Estimated by a model fitted to DFT

With ML-HSE06, we obtain for the Bi_Si–Si_C complex in 4H-carborundum in #186 an E_bind (neutral pair from neutral constituents, isolated defects minus complex) of 0.38 eV.
With ML-estimated HSE06, we obtain for Re on Ga's site next to S on O's site in InGaZnO4 in P2/m (an ordered alloy) an E_bind (neutral pair from neutral constituents, isolated defects minus complex) of 0.21 eV.
Calculations on the Co_Ge–Sn_Ge complex in germanium with ML-estimated HSE06 yield an E_bind ((Co_Ge–Sn_Ge)⁻ from Co_Ge⁻ + Sn_Ge⁰, isolated defects minus complex) of 0 eV.
Calculations on the Be_Si–Ca_Ge complex in zinc-blende SiGe (modeled as an ordered alloy) with ML-HSE06 yield an E_bind ((Be_Si–Ca_Ge)⁰ from Be_Si²⁻ + Ca_Ge⁺ + h⁺, isolated defects minus complex) of 1.47 eV.
Calculations on the As_O–Si_Al complex in sapphire (aluminum(III) oxide) with estimated HSE06 yield an E_bind ((As_O–Si_Al)⁺ from As_O⁰ + Si_Al⁺, isolated defects minus complex) of 0.58 eV.
Calculations on the Ta_Hf–Ti_Hf complex in baddeleyite-type hafnium(IV) oxide with estimated HSE06 yield an E_bind ((Ta_Hf–Ti_Hf)³⁻ from Ta_Hf⁻ + Ti_Hf²⁻, isolated defects minus complex) of -0.31 eV.
With ML-HSE06, we obtain for the H_i–Ni_i complex in elemental silicon an E_bind ((H_i–Ni_i)⁻ from H_i⁻ + Ni_i⁰, isolated defects minus complex) of 0.6 eV.
Calculations on the P_As–Si_Ga complex in gallium monoarsenide with surrogate HSE06 yield an E_bind (neutral pair from neutral constituents, isolated defects minus complex) of -0.04 eV.
With ML-predicted HSE06, we obtain for Y on Si's site next to interstitial Na in β-Si3N4 in P63/m an E_bind ((Y_Si–Na_i)⁺ from Y_Si⁰ + Na_i⁺, isolated defects minus complex) of 0.5 eV.
Calculations on the Ga_N–H_i complex in gallium mononitride with ML-HSE06 yield an E_bind ((Ga_N–H_i)⁵⁺ from Ga_N⁴⁺ + H_i⁺, isolated defects minus complex) of -1.09 eV.
With surrogate HSE06, we obtain for the Li_Si–Mg_Si complex in low quartz (silicon(IV) oxide) an E_bind ((Li_Si–Mg_Si)⁺ from Li_Si⁺ + Mg_Si⁰, isolated defects minus complex) of 3.84 eV.
With ML-estimated HSE06, we obtain for the Mo_Ge–F_i complex in rutile germanium(IV) oxide an E_bind ((Mo_Ge–F_i)²⁺ from Mo_Ge²⁺ + F_i⁰, isolated defects minus complex) of 0.24 eV.
Calculations on the Ca_B–Va_N complex in c-boron nitride with ML-HSE06 yield an E_bind ((Ca_B–Va_N)⁺ from Ca_B⁰ + Va_N⁺, isolated defects minus complex) of 4.25 eV.